Surrogate-model predictions for possibly hypothetical materials (not simulated directly).

Q: What does ML-r²SCAN give for a neutral In vacancy in Mg3InGaO6 (R3m) (In-rich)?
A: The E_f is 9.22 eV.